A Sc-on-Y antisite (Sc_Y) in Rb3Y2ScSe6 in C2/m (in the growth that favours it most) was studied in ML-r2SCAN+rVV10 with HSE06 band edges (remark: further charges may be stable), where its defect formation energy with E_F halfway between the VBM and CBM equals 0.01 eV.